Surrogate-model predictions for materials that may not exist (not calculations).

Crystal	Space group	System	Functional	Remark	IP [eV]
Pr6Cr2O15	Ccc2, no. 37	(100) surface, from the bulk band edges	ML-r²SCAN	4f levels left out	5.0
Cd3In2O7	Cmc21	(110) surface, from the bulk band edges	ML-HSE06	-	6.8
AlHfNbO6	P2_1/c, no. 14	(100) surface, from the bulk band edges	ML-r²SCAN	-	7.9
SrAlAsSe	R3m, no. 160	(11-20) surface, from the bulk band edges	ML-r²SCAN	-	4.2
SnTe	Pnma, no. 62	(100) surface, from the bulk band edges	ML-r2SCAN+rVV10	-	4.3
MgSb2Se4	Pnma, no. 62	(110) surface, from the bulk band edges	ML-HSE06	-	5.7
Cs2RbFe(CAs)6	P2_1/c, no. 14	(10-1) surface, from the bulk band edges	ML-r²SCAN	-	4.4
Zr2N2O	P6_3/mmc, no. 194	(10-10) surface, from the bulk band edges	ML-HSE06	-	5.3
Cs2NaP3O6S3	P2_13, no. 198	(210) surface, from the bulk band edges	ML-HSE06	-	6.8
FeZnS2	P31m, no. 157	(0001) surface, from the bulk band edges	ML-r²SCAN	-	5.5
FrAlVF6	P312, no. 149	(11-20) surface, from the bulk band edges	ML-r2SCAN+U	-	4.1
PdGe2O4	P2_1/c, no. 14	(010) surface, from the bulk band edges	ML-HSE06	-	7.0
Tl3VSi2S6O3	Pca2_1, no. 29	(120) surface, from the bulk band edges	ML-HSE06	-	6.3
AlFeMoCl3O4	P2/c, no. 13	(11-1) surface, from the bulk band edges	ML-r2SCAN+U	-	6.8
SrZr(BO3)2	R-3, no. 148	(10-14) surface, from the bulk band edges	ML-HSE06	-	7.8
Ti2SiB3N3O6	Ima2, no. 46	(011) surface, from the bulk band edges	ML-r²SCAN	-	6.9
HfTiSn4O8	Pm, no. 6	(10-1) surface, from the bulk band edges	ML-HSE06	-	5.3
Zn3MoS3O3	P6_3/mcm, no. 193	(10-14) surface, from the bulk band edges	ML-HSE06	-	6.6
Ni9O2(VO4)4(OH)2	P-1, no. 2	(110) surface, from the bulk band edges	ML-HSE06	-	7.3
Ru2SiO7	P4_2/nmc, no. 137	(100) surface, from the bulk band edges	ML-HSE06	-	8.2
Ca3Y4V6O24	P-1, no. 2	(001) surface, from the bulk band edges	ML-HSE06	-	8.0
Mg3Nb3Ga2N9	P21/c	(001) surface, from the bulk band edges	ML-r²SCAN	-	5.4
YSnNbO6	P21/c	(001) surface, from the bulk band edges	ML-r²SCAN	-	7.3
Ba2SnTe2Se2	P2_1/m, no. 11	(10-1) surface, from the bulk band edges	ML-HSE06	-	4.5